Within ML-DFT-r2SCAN, a Ba2Mg3Ga4S12(010) slab (Cc, #9) (from the bulk band edges) is found to have an ionization energy of 5.8 eV. Within ML-DFT-r2SCAN, a pyrochlore indium germanate(310) slab (from the bulk band edges) is found to have an ionization energy of 7.5 eV. Within ML-DFT-HSE06, a HgCuF4(001) slab (I4/mcm, #140) (from the bulk band edges) is found to have an ionization energy of 9.2 eV. Within ML-DFT-HSE06, a RaGa4O7(102) slab (Pnma, #62) (from the bulk band edges) is found to have an ionization energy of 7.8 eV. Within ML-DFT-HSE06, a C13H10FeFNO5(011) slab (P-1, #2) (from the bulk band edges) is found to have an ionization energy of 5.5 eV. a Cs3SrBiZrTe3(21-30) slab (P63/mmc, #194) (from the bulk band edges) was studied in ML-DFT-HSE06, where its ionization energy equals 2.8 eV. Within ML-DFT-HSE06, the (100) surface of Li2PuSbSe4 (P2/m) (from the bulk band edges) is found to have an ionization energy of 4.7 eV. Within ML-DFT-r2SCAN, a SrCaGe(001) slab (Pnma, #62) (from the bulk band edges) is found to have an ionization energy of 2.5 eV. Within ML-DFT-r2SCAN, a NH4LiZnBr4(100) slab (Pna21, #33) (from the bulk band edges) is found to have an ionization energy of 7.0 eV. a NiN2O2F4(010) slab (P21/c, #14) (from the bulk band edges) was studied in ML-DFT-r2SCAN, where its ionization energy equals 7.2 eV. The (101) surface of MgBe2As2 (I4/mmm) (from the bulk band edges) was studied in ML-DFT-HSE06, where its ionization energy equals 4.4 eV. Within ML-DFT-HSE06, a Ca2OS(100) slab (Pmmn, #59) (from the bulk band edges) is found to have an ionization energy of 5.1 eV. a Rb4SrBr6(01-12) slab (R-3c, #167) (from the bulk band edges) was studied in ML-r²SCAN+rVV10, where its ionization energy equals 5.8 eV. a SiSeS(100) slab (P21/c, #14) (from the bulk band edges) was studied in ML-r²SCAN+rVV10, where its ionization energy equals 6.4 eV. Within ML-DFT-HSE06, the (110) surface of Ba3WO6 (C2/m) (from the bulk band edges) is found to have an ionization energy of 4.3 eV. Within ML-DFT-HSE06, the (010) surface of Al2In2Ga2P4Se3 (C2/m) (from the bulk band edges) is found to have an ionization energy of 5.7 eV.